Estimates, from a fitted model

Columns: ML-estimated out-of-plane lattice constant [ångströms]; ML-estimated enthalpy of formation [eV/atom]; ML-estimated bulk modulus K [GPa]
SrVF₄ (I4/mcm) = 8.53 -3.6 70
SrCu₂P₂ (I4/mmm) = 10.94 -0.66 80
ErNi₄Si₆Al₉ (P4₂/nmc) = 11.63 -0.44 120
In₁.₀₂Sn₁.₉₆₄Pd₀.₉₃₄₇Br₀.₀₈₁₃ (P6₃/mmc) = 9.86 -0.37 73
CaNaHf₂F₁₁ (I4₁/a) = 14.58 -4.0 53
SmPd₆.₅₇Ge₅.₄₃ (I4/mmm) = 7.31 -0.63 130
Er₂Mg₃Ni (P4/mmm) = 5.69 -0.23 52
Y₃Ni₀.₅Ge₀.₀₃Si₀.₉₇S₇ (P6₃) = 5.87 -1.8 73
NaGeBO4 (I-4) = 7.49 -2.3 73
TbSi₄Pt₆ (P-6m2) = 5.02 -0.9 200
Ta₀.₁₆Ti₂.₈₄Al₀.₇₇C₂ (P6₃/mmc) = 20.70 -0.9 170
Sr(PtNi)₂ (I4/mmm) = 7.92 -0.40 130
P4MgCoO8 (I41/amd) = 11.46 -2.2 57
Ba₂CuBr₂O₂ (I4/mmm) = 18.14 -2.3 46
HoAl₆Cu₆ (I4/mmm) = 8.12 -0.33 120
YbOs₂Sn (P6₃/mmc) = 7.49 -0.22 170